Surrogate-model predictions

Crystal; Method; Remark; Work of separation [J/m²]
P-6m2 ZrTe(10-11) on Pnma TaVO5(100); surrogate r²SCAN+rVV10; this method failed a lab check: work of separation; 1.54